* TaCoNi2 in Cmcm: ML-r2SCAN rms Fermi velocity 2.40 ×10⁵ m/s
* Al₃YN₄ in P2/c, monoclinic: ML-r2SCAN elastic constant (C12) 117 GPa
* AuAgPd₃Ca in P6̄m2, hexagonal: ML-r2SCAN resistivity times mean free path along best axis 12.4 ×10⁻¹⁶ Ω m²
* C₁₂H₆Cl₂N₂O₄Zn in Fdd2, orthorhombic: ML-r²SCAN+rVV10 estimated least direct gap slope with log volume 0.93 eV
* CaSr₂O₃ in P3̄m1, trigonal, substitutional barium on the strontium site, defect formation energy minimized over growth conditions: ML-r²SCAN with HSE06 band edges (remark: further charges may be stable) formation energy with Fermi level at valence band top (charge 0) 0.59 eV
* CaGa3Al in I4mm: ML-r2SCAN reflectance (550 nm) 60.2 %
* Ac2VAgN in P4/mmm: ML-r2SCAN interband ε2 (1 eV) 23.8
* Ni₈CuV₂TiAs₃ in Pnma, orthorhombic: ML-r2SCAN states at the Fermi level 0.565 per eV per atom